Estimated by a model fitted to DFT

surrogate r2SCAN+rVV10 gives R-3m NaHoS2(0001) on Pm-3m Ca3BiN(110) a work of separation W_sep of 1.3 J/m².
surrogate r2SCAN+rVV10 predicts that Pm-3m HoRh(111) on Fm-3m Al(111) has a work of separation W_sep of 3.58 J/m².
surrogate r2SCAN+rVV10 gives Pt(111) on a TaSb₂(001) substrate a work of separation W_sep of 4.46 J/m².
surrogate r2SCAN+rVV10 gives HfSi₂(010) on a Nb₃B₂(100) substrate a work of separation W_sep of 4.23 J/m².
surrogate r2SCAN+rVV10 gives IrSi(011) on a SrS(100) substrate (remark: this method failed a lab check: work of separation) a work of separation W_sep of 0.99 J/m².
surrogate r2SCAN+rVV10 predicts that SnSe₂(0001) on a cubic GaN(111)A substrate has a work of separation W_sep of 1.11 J/m².
surrogate r2SCAN+rVV10 predicts that Ta₂Si(112) on a BaF₂(111) substrate (remark: this method failed a lab check: work of separation) has a work of separation W_sep of 0.87 J/m².
surrogate r2SCAN+rVV10 gives P63/mmc Ru(10-11) on R32 Ni3S2(10-11) a work of separation W_sep of 3.18 J/m².
surrogate r2SCAN+rVV10 gives TmTl(111) on a VRh₃(110) substrate a work of separation W_sep of 4.01 J/m².
surrogate r2SCAN+rVV10 gives CaO₂H₂(0001) on a Te(10-10) substrate a work of separation W_sep of 0.25 J/m².
surrogate r2SCAN+rVV10 gives Pbam Y4C5(010) on F-43m GaN(110) (remark: this method failed a lab check: work of separation) a work of separation W_sep of 2.09 J/m².
surrogate r2SCAN+rVV10 predicts that monoclinic MoO₂(10-1) on a K₂SiF₆(111) substrate (remark: this method failed a lab check: work of separation) has a work of separation W_sep of 0.29 J/m².
surrogate r2SCAN+rVV10 gives Ag₃AsSe₃(11-20) on a Zn₂SnO₄(100) [spinel (110)] substrate a work of separation W_sep of 0.94 J/m².
surrogate r2SCAN+rVV10 predicts that P63/mmc Zn(0001) on Fm-3m DyH2(111) has a work of separation W_sep of 1.5 J/m².
surrogate r2SCAN+rVV10 predicts that Fm-3m Ag(100) on Fm-3m LaMg3(111) has a work of separation W_sep of 1.96 J/m².
surrogate r2SCAN+rVV10 gives YbSi₂(10-11) on an InGaN₂(100) [wurtzite (11-20)] substrate (remark: this method failed a lab check: work of separation) a work of separation W_sep of 1.9 J/m².
surrogate r2SCAN+rVV10 predicts that TiSi₂(010) [Cmcm] on a LaH₂(111) substrate has a work of separation W_sep of 2.37 J/m².
surrogate r2SCAN+rVV10 gives Sb₂Se₃(100) on a ScAuSn(110) substrate a work of separation W_sep of 1.12 J/m².
surrogate r2SCAN+rVV10 gives NbTe₂(20-1) on a NiAl(110) substrate a work of separation W_sep of 0.94 J/m².
surrogate r2SCAN+rVV10 gives CoSi₂(110) on a ThN(100) substrate a work of separation W_sep of 2.62 J/m².
surrogate r2SCAN+rVV10 predicts that R-3m Bi(0001) on Pm-3m FeCo(110) has a work of separation W_sep of 1.41 J/m².
surrogate r2SCAN+rVV10 gives Rh(100) on a NbAs(103) substrate a work of separation W_sep of 3.77 J/m².
surrogate r2SCAN+rVV10 gives WSi₂(001) on a Cu₃PSe₄(010) substrate (remark: this method failed a lab check: work of separation) a work of separation W_sep of 1.4 J/m².
surrogate r2SCAN+rVV10 predicts that Bi(0001) on a SrAgP(10-12) substrate (remark: this method failed a lab check: work of separation) has a work of separation W_sep of 0.64 J/m².
surrogate r2SCAN+rVV10 predicts that Pd₅B₂(201) on a V₈N(100) substrate has a work of separation W_sep of 4.76 J/m².
surrogate r2SCAN+rVV10 predicts that Ag₂SO₄(011) on a Si₃Ge(110) [diamond structure (100)] substrate has a work of separation W_sep of 1.84 J/m².
surrogate r2SCAN+rVV10 predicts that PdHg(101) on a V₃Sn(110) substrate has a work of separation W_sep of 3.39 J/m².
surrogate r2SCAN+rVV10 gives P63/m Nb3S4(10-10) on Fm-3m SrF2(111) (remark: this method failed a lab check: work of separation) a work of separation W_sep of 0.83 J/m².
surrogate r2SCAN+rVV10 gives Ti₃B₄(001) on a LiRhO₂(0001) substrate (remark: this method failed a lab check: work of separation) a work of separation W_sep of 1.61 J/m².
surrogate r2SCAN+rVV10 predicts that MoP(0001) on an In(101) substrate has a work of separation W_sep of 3.72 J/m².
surrogate r2SCAN+rVV10 predicts that Ti₂AlC(0001) on a monoclinic BiVO₄(010) substrate (remark: this method failed a lab check: work of separation) has a work of separation W_sep of 3.97 J/m².
surrogate r2SCAN+rVV10 predicts that CuS₂(110) on a Nb₂Se₃(10-1) substrate has a work of separation W_sep of 0.41 J/m².